Properties predicted by machine learning (not first-principles results):

Sr<sub>2</sub>InRuO<sub>6</sub> (space group C2/m, No. 12), In interstitial migration, ion charge: 2, path: the easiest by ML-r2SCAN on a learned potential's paths → migration barrier 0.60 eV
film of F-43m AlAs(110) on P6<sub>3</sub>mc MgTe(10-10) by ML-r2SCAN+rVV10 (remark: this method failed a lab check) → work per unit area to separate the interface into two free surfaces 0.46 J/m2
P6<sub>3</sub>/mcm Zr<sub>5</sub>Ge<sub>3</sub>(0001) contact on Pmn2<sub>1</sub> Cu<sub>2</sub>CdSiS<sub>4</sub>(010) by ML-r2SCAN+rVV10 with HSE06 band edges (remark: this method failed a lab check) → Schottky barrier height for electrons 1.01 eV
Mg<sub>2</sub>ZnTeS<sub>2</sub> (space group Cmc2<sub>1</sub>, No. 36) by ML-r2SCAN, quasi-harmonic to first order → average linear CTE at 300 K (r2SCAN) 6.6 ppm/°C
La<sub>2</sub>Ni<sub>3</sub>–AlGaN<sub>2</sub>(0001) interface by ML-DFT-r2SCAN → interface energy 0.30 J/m2
MgS0.875Te0.125/In0.5625Al0.0625Ga0.375As on GaP(001) by ML-HSE06 with spin–orbit coupling (remark: this method failed a lab check) → conduction band offset ΔE<sub>c</sub> (positive if lower in the first layer) -0.59 eV
Y<sub>3</sub>Au<sub>2</sub>–GaN(10-10) interface by ML-r2SCAN with HSE06 band edges (remark: this method failed a lab check) → Schottky barrier height for electrons 0.86 eV
Cu2CdSiSe2S2 (space group C2), Li on Cd's site, in the growth that favours it most by ML-r2SCAN with HSE06 band edges (remark: further charges may be stable) → defect formation energy at mid-gap -0.04 eV
Mg<sub>3</sub>ZrCo<sub>8</sub> (space group P3m1, No. 156) by ML-DFT-r2SCAN → shear modulus 47.7 GPa
LaH<sub>2</sub>Br (space group R-3m, No. 166) by ML-r2SCAN+rVV10 → predicted bandgap energy 2.73 eV
Ba<sub>2</sub>SrCdCl<sub>8</sub> (space group I4/mmm, No. 139) by ML-DFT-HSE06 → predicted bandgap energy 5.14 eV
Cu<sub>3</sub>SnO<sub>4</sub> (space group Cm, No. 8) by ML-DFT-r2SCAN → plasma frequency 1.10 eV
GaPSe<sub>3</sub>S(100) (space group P1, No. 1) by ML-r2SCAN+rVV10 → surface energy per unit area 0.45 J/m2
MgZnGa<sub>2</sub>GeTe<sub>3</sub> (space group Pc, No. 7) by ML-HSE06 with spin-orbit coupling where it matters, averaged at 300 K, over all directions → HSE06 mean hole effective mass m<sub>h</sub>* 0.40 m_e
Sb<sub>2</sub>MoWO<sub>11</sub> (space group P-1, No. 2), Mo vacancy (V<sub>Mo</sub>) by ML-r2SCAN with HSE06 band edges (remark: further charges may be stable) → trap level E<sub>t</sub> − E<sub>v</sub> (0/1+) 1.62 eV
Zr3In on ZnO(10-10) by ML-r2SCAN with HSE06 band edges (remark: this method failed a lab check) → Schottky barrier height for electrons -0.26 eV
NaTaO<sub>3</sub>–K<sub>0.5</sub>Ag<sub>0.5</sub>Ta<sub>0.5</sub>Nb<sub>0.5</sub>O<sub>3</sub> heterointerface, pseudomorphic on SrTiO<sub>3</sub>(001) by an ML model of a dielectric-dependent hybrid with spin–orbit coupling (remark: this method failed a lab check) → valence band offset ΔE<sub>v</sub> (positive if lower in the second layer) -0.72 eV
Fm-3m Au(111) contact on P-42<sub>1</sub>m CaSe<sub>3</sub>(100) by ML-r2SCAN+rVV10 with HSE06 band edges (remark: this method failed a lab check) → Schottky barrier height for electrons 0.74 eV
Ge with an amorphous AlO<sub>1.09</sub>N<sub>0.27</sub> overlayer by ML-r2SCAN with hybrid band edges (remark: a learned potential made the glass; this method failed a lab check) → conduction band offset ΔE<sub>c</sub> (positive if lower in the semiconductor) 2.39 eV
Pm-3m Ti3AlN(100) on I4/mmm SnF4(001) by ML-r2SCAN+rVV10 with HSE06 band edges (remark: this method failed a lab check) → Schottky barrier height for electrons 0.04 eV
Pbam Ca2SnO4(101) on Cmcm InI(111) by ML-r2SCAN+rVV10 with HSE06 band edges → valence band offset ΔE<sub>v</sub> (positive if lower in the substrate) -2.81 eV
C<sub>11</sub>H<sub>13</sub>ClN<sub>2</sub>O<sub>2</sub>Se<sub>2</sub> (space group P-1, No. 2) by ML-r2SCAN+rVV10 → m<sub>e</sub>* 4.6 m_e
TaCoSr2O6 (space group C2/m), 300 K by ML-r2SCAN+U → phonon thermal conductivity of the isotopically pure crystal 5.3 W/mK
Pd<sub>6</sub>InSn (space group P4/mmm, No. 123) by ML-DFT-r2SCAN → predicted bandgap energy 0.00 eV
SiBrCl2 (space group C2/m), Cl vacancy by ML-DD-RSH-CAM (remark: further charges may be stable) → acceptor ionization energy (1−/0) 4.95 eV
CaZnAu<sub>2</sub> (space group I4/mmm, No. 139) by ML-r2SCAN+rVV10 → E<sub>form</sub> -0.50 eV atom⁻¹
Li-doped Cu at 400 K by ML-DFT-r2SCAN → free energy of grain boundary segregation -0.28 eV
monolayer Bi2Se3 on TaN(100) by ML-r2SCAN+rVV10 → work of separation without relaxation 2.72 J/m2
ScRu<sub>2</sub>In (space group P4/mmm, No. 123) by ML-DFT-r2SCAN → plasma frequency 5.34 eV
Re3Y on amorphous HfO2 by ML-DFT-r2SCAN (remark: a learned potential made the glass) → ideal work of separation with unrelaxed surfaces 3.28 J/m2
KCr<sub>4</sub>Hg<sub>15</sub>O<sub>20</sub> (space group C2, No. 5) by ML-r2SCAN+U → E<sub>form</sub> -0.99 eV atom⁻¹
CuAu(101)–MgWO<sub>4</sub>(010) (wolframite type) interface by ML-r2SCAN+rVV10 with HSE06 band edges → Schottky barrier height for electrons 1.23 eV